formula  theory  remark  gate threshold voltage shift [V]
a-SiO₂/a-HfO₂ interface with SmO_x interlayer (Sm dose 10.9×10¹⁴ cm⁻²)  ML-r²SCAN  a learned potential made the glass; this method failed a lab check; the HfO2 is largely crystalline  -0.492
amorphous SiO₂/HfO₂ with a mixed-oxide dipole layer (75% Li, 25% Ta)  ML-r²SCAN  a learned potential made the glass; this method failed a lab check; the HfO2 is largely crystalline  -0.818
amorphous SiO₂/HfO₂ with a mixed-oxide dipole layer (75% Pm, 25% Y)  ML-r²SCAN  a learned potential made the glass; this method failed a lab check; the HfO2 is largely crystalline  -0.521
amorphous SiO2/HfO2 with an oxide layer of Sm, at 3.6×10¹⁴ cations/cm²  ML-r²SCAN  a learned potential made the glass; this method failed a lab check; the HfO2 is largely crystalline  -0.492
amorphous SiO2/HfO2 with an oxide layer of 75% In and 25% Te  ML-r²SCAN  a learned potential made the glass; this method failed a lab check; the HfO2 is largely crystalline  -0.254
amorphous SiO2/HfO2 with an oxide layer of 75% Rb and 25% W  ML-r²SCAN  a learned potential made the glass; this method failed a lab check; the HfO2 is largely crystalline  -1.631
amorphous SiO₂/HfO₂ with a mixed-oxide dipole layer (50% Mo, 50% Mg)  ML-r²SCAN  a learned potential made the glass; this method failed a lab check; the HfO2 is largely crystalline  -0.240
amorphous SiO₂/HfO₂ with a mixed-oxide dipole layer (75% Ho, 25% Ca)  ML-r²SCAN  a learned potential made the glass; this method failed a lab check; the HfO2 is largely crystalline  -0.503